CuAu(101) on a PbF2(111) substrate by ML-r2SCAN+rVV10 with HSE06 band edges -> barrier height ΦBn 2.51 eV
Mn2Fe2Ga2Ge5 (P-4c2) by ML-r2SCAN -> bulk modulus K 96 GPa
RbLaS2(0001) grown on Si(111), fit 2 by ML-r2SCAN+rVV10 with HSE06 band edges -> valence band offset (film relative to the substrate) 0.03 eV
rhombohedral Ca(GdF4)2 (R-3) by ML-HSE06 -> estimated Eg 9.27 eV
tetragonal AgHg2AlTe4 (I-42m) by ML-r2SCAN -> bulk modulus K 43.2 GPa
1L MoTe2 contacted by Pd(110) by ML-r2SCAN+rVV10 -> ideal work of separation (unrelaxed) 1.70 J/m^2
monoclinic Ba2Si3As (C2/m) by ML-r2SCAN -> ωp 2.55 eV
Cmce BaSiN2(010) on Pnma CaSnO3(001) by ML-r2SCAN+rVV10 (remark: this method failed a lab check) -> work of separation 0.67 J/m^2
orthorhombic NbNiRhIr (Pmmm), (Rh_Nb + Nb_Rh) defect complex, charge: 0 by ML-r2SCAN -> E_f (close antisite pair) 1.86 eV
1L HfSe2 contacted by HfSiS by ML-r2SCAN+rVV10 -> ideal work of separation (unrelaxed) 0.27 J/m^2
orthorhombic Ti3Nb2Pt(011) surface (Cmmm) by ML-PBEsol -> WF 3.80 eV
LaTe/GaAs(001) interface by ML-r2SCAN with HSE06 band edges (remark: this method failed a lab check) -> barrier height ΦBn 0.60 eV
PtZn/Si(001) interface by ML-r2SCAN -> interface energy E_int 0.18 J/m^2
triclinic Cs2SnSe3 (P-1), at 300 K by ML-r2SCAN+rVV10 -> lattice thermal conductivity κl in the absence of isotopic disorder 0.37 W m⁻¹ K⁻¹
HfTe3(001)/GaSb(100) by ML-r2SCAN+rVV10 with HSE06 band edges (remark: this method failed a lab check) -> barrier height ΦBn 0.89 eV
hexagonal Ba2Mo3N3 (P-6m2), (N_Mo + Mo_N) defect complex, charge: 0 by ML-r2SCAN -> E_f (close antisite pair) 7.51 eV
orthorhombic HfOsSi (Ima2) by ML-r2SCAN -> estimated Eg 0.00 eV
monoclinic BaAg2SiS2Se2 (C2) by ML-r2SCAN+rVV10 -> hole effective mass 0.44 m0
ZrNi2Si2/InGaP2(001) interface by ML-r2SCAN -> interface energy E_int 0.59 J/m^2
rhombohedral CsRbV2Br8 (R-3) by ML-r2SCAN+U+rVV10 -> hole effective mass 11.5 m0
monoclinic BaAgCrS3 (P2_1/m) by ML-r2SCAN -> CBM effective mass 1.84 m0
cubic Mo3Ga2C (P4_132), gallium vacancy (V_Ga) diffusion, path: the easiest by ML-r2SCAN on a learned potential's paths -> Em 0.57 eV
Pa-3 RuTe2(100) on Fd-3m Ge(100), fit 2 by ML-r2SCAN+rVV10 with HSE06 band edges -> valence band offset (film relative to the substrate) -1.16 eV
amorphous phosphorus gallium strontium oxide (P0.67Ga0.22Sr0.11O2.115) by ML-r2SCAN+rVV10 (remark: a learned potential made the glass) -> dens. 3.03 g/cm^3
orthorhombic ordered LaSb0.5As0.5(010) surface (Cmcm) by ML-RPBE -> energy of hydrogen adsorption with the revised Perdew–Burke–Ernzerhof (RPBE) functional 0.20 eV
monoclinic Y2Mg6Zn3SO11 (P2) by ML-r2SCAN -> optical permittivity ε_opt 3.82
P63/mmc AlTi4N3(0001) on Fm-3m RbF(100) by ML-r2SCAN+rVV10 with HSE06 band edges (remark: this method failed a lab check) -> barrier height ΦBn 0.60 eV
hexagonal Pr2Au2SbAs (P-6m2) by ML-r2SCAN+rVV10 -> enthalpy of formation -1.11 eV atom⁻¹
orthorhombic Ca3Fe2O5(101) surface (Immm), from the bulk band edges by ML-HSE06 -> ionization energy 3.66 eV
LaPt4In4 (P63/mmc), neutral La vacancy, La-rich by ML-r2SCAN -> formation energy E_f 4.72 eV
ScZn/AlGaN2(0001) interface by ML-r2SCAN -> interface energy E_int -0.57 J/m^2
hexagonal GdCdGa(20-23) surface (P6_3/mmc) by ML-r2SCAN -> WF 3.61 eV